Machine-learning estimates, not calculations

| formula | functional | remark | interfacial work of separation [J m⁻²] |
|---|---|---|---|
| CaZrO3(100) (Pnma)/BiOCl(001) (P4/nmm) | ML-r2SCAN+rVV10 | - | 0.44 |
| YB2(11-20) (P6/mmm)/CaS(100) (Fm-3m) | ML-r2SCAN+rVV10 | this method failed a lab check: work of separation | 0.8 |
| Nb2AlC(0001) (P63/mmc)/TlI(010) (Cmcm) | ML-r2SCAN+rVV10 | this method failed a lab check: work of separation | 1.29 |
| I41md TaP(001) on Fm-3m TbTe(100) | ML-r2SCAN+rVV10 | - | 2.34 |
| KMgF3(100) (Pm-3m)/SrO2(001) (I4/mmm) | ML-r2SCAN+rVV10 | - | 0.45 |
| Dy2O3(110) (Ia-3)/GdGaO3(100) (Pnma) | ML-r2SCAN+rVV10 | - | 1.97 |
| W2C(010) (Pbcn)/Ni2Ge(101) (Pnma) | ML-r2SCAN+rVV10 | - | 4.2 |
| Cr3Si(100) (Pm-3n)/RhSi(110) (P213) | ML-r2SCAN+rVV10 | - | 4.18 |
| TiAl3(112) (I4/mmm)/SrCeN2(10-14) (R-3m) | ML-r2SCAN+rVV10 | this method failed a lab check: work of separation | 1.77 |
| NbSi2(10-11) (P6222)/RhF3(01-12) (R-3c) | ML-r2SCAN+rVV10 | this method failed a lab check: work of separation | 2.67 |
| Mo(100) (Im-3m)/MgF2(100) (P42/mnm) | ML-r2SCAN+rVV10 | this method failed a lab check: work of separation | 0.75 |
| CaZrO3(001) (Pnma)/NaCl(100) (Fm-3m) | ML-r2SCAN+rVV10 | - | 0.48 |
| TmTl(110) (Pm-3m)/NdHg(100) (Pm-3m) | ML-r2SCAN+rVV10 | - | 1.93 |
| LaSn3(100) (Pm-3m)/BaNiF6(11-20) (R-3m) | ML-r2SCAN+rVV10 | this method failed a lab check: work of separation | 3.79 |
| interface between Al(111) and V-terminated A15-structured V3Si(001) | ML-r2SCAN+rVV10 | this method has passed no lab check, and failed one on pairs that react | 3.3 |
| BN(110) (F-43m)/CdCN2(01-12) (R-3m) | ML-r2SCAN+rVV10 | - | 1.6 |